These calculated values have been blurred a little, so none is exact.

With the approximate HSE06 functional, the metastable transition level above valence band (+3/+2) for P on Si's site next to a vacancy of O in HfSiO4 (I41/amd) works out to about 3.11 eV.
With exchange and correlation described by approximate r2SCAN, the transition level above valence band (+2/0) for a nearest-neighbor H$_\text{i}$–Te$_\text{As}$ pair in B3 AlAs (remark: Te_As–H_i(+2) is lower with its parts further apart) is 0.2 eV.
In the approximate HSE06 description of Mg incorporated on Ge or Si sites at the boundary between the Si$_{0.75}$Ge$_{0.25}$ layer and the underlying Si(110) (at a coverage of 1.19 × 10¹⁴ atoms cm⁻²) (remark: another sort of site lies lower; the alloy is an ordered stand-in), the energy relative to the main interface site (in place of Si, in the first atomic layer of Si0.75Ge0.25) is -0.01 eV.
For a nearest-neighbor N$_\text{O}$–C$_\text{O}$ pair in ferroelectric orthorhombic HfO$_{2}$, the transition level above valence band (-1/-3) expected from approximate PBE0 is about 4.52 eV.
Using approximate r2SCAN+rVV10 with HSE06 band edges, we find that the electron barrier for Pnma Co2Si(001) on R3m InSe(0001) (remark: this method failed a lab check: a barrier's change between two metals on one substrate) is 0.5 eV.
With exchange and correlation described by approximate HSE06, the binding energy (positive if they attract) (between neutral defects) for a nearest-neighbor F$_\text{O}$–Al$_\text{Si}$ pair in zircon-type O$_{4}$SiZr is about 6.33 eV.
For a nearest-neighbor Zn$_\text{Ga}$–Cl$_\text{O}$ pair in β-Ga$_{2}$O$_{3}$, we find the approximate HSE06 transition level above valence band (+2/+1) to be 0.42 eV.
If approximate HSE06 is used for Au on Si's site next to interstitial H in diamond cubic Si (Fd-3m), the resulting binding energy (positive if they attract) (Au_Si(0) + H_i(-1) → Au_Si–H_i(-1)) is about 1.80 eV.
The approximate r2SCAN+rVV10 work of separation for the Nb$_{5}$Se$_{4}$(100)/LaYO$_{3}$(100) interface (remark: this method failed a lab check: work of separation) is 1.1 J/m².
For tellurium in platinum at 450 K, the approximate r2SCAN free energy of segregation to grain boundaries is -1.0 eV.
Approximate r2SCAN shift of the band offsets (In0.25Ga0.75As less GaAs) for boron substituted for gallium or indium at the interface between In$_{0.25}$Ga$_{0.75}$As and the GaAs(001) substrate (at a coverage of 1.56 × 10¹⁴ atoms cm⁻²): 0.0 eV.
With approximate HSE06, the binding energy (positive if they attract) (between neutral defects) for a nearest-neighbor N$_\text{O}$–N$_\text{O}$ pair in argutite (GeO$_{2}$) is -0.29 eV.
Turning to a TiAl$_{3}$(001) contact on tetragonal BaTiO$_{3}$(110) (remark: this method failed a lab check: a barrier's change between two metals on one substrate), the approximate r2SCAN+rVV10 with HSE06 band edges electron barrier amounts to -0.43 eV.
Our approximate HSE06 estimate of the binding energy (positive if they attract) (Fermi level at the conduction band's bottom) for a nearest-neighbor Ti$_\text{Mg}$–Na$_\text{Mg}$ pair in rock-salt MgO is about -0.08 eV.
In the approximate r2SCAN+rVV10 with HSE06 band edges description of a LuPd(100) contact on Gd$_{3}$NbO$_{7}$(010) (remark: this method failed a lab check: a barrier's change between two metals on one substrate; 4f levels left out), the hole barrier is about 3.88 eV.
